Approximate values from a learned model for known or invented materials:

Task: estimate the ML-r²SCAN+SOC result for the lanthanum yttrium scandium sulfide LaY4Sc3S12 (space group P-4).
Answer: linear spin-splitting coefficient of the conduction band 0.0559 eV Å

Q: What does ML-r²SCAN+rVV10 give for CdHBr (space group P4/nmm)?
A: The bulk modulus is 24 GPa.

Q: What does ML-r²SCAN with HSE06 band edges give for H_i in KCa4(BO3)3 (space group Ama2) (under the most favorable growth conditions for the defect) (remark: further charges may be stable)?
A: The defect formation energy of the +1 charge state for EF at the valence band edge is -1.78 eV.

Task: estimate the ML-r²SCAN shifted to the HSE06 gap result for Ba5Al2Sn2SeO15 (space group Cm).
Answer: refractive index at 589 nm for light polarized along c 2.00

Task: estimate the ML-DFT-r2SCAN result for the Sc-In-Al compound Sc2InAl5 (space group P4/mmm).
Answer: density 3.85 g cm⁻³

Q: What does ML-DFT-r2SCAN give for the Mg-Pt-Ag-In compound MgPtAgIn (space group F-43m)?
A: The ε″ (interband, 5 eV) is 4.61.

Task: estimate the ML-DFT-r2SCAN result for the lanthanum rhodium oxide La2Rh2O7 (space group Fd-3m).
Answer: 450 nm reflectance 26.6 %

Q: What does ML-r²SCAN+rVV10 give for the silver potassium selenide Ag5KSe4 (space group Immm)?
A: The D(EF) is 0.377 per eV per atom.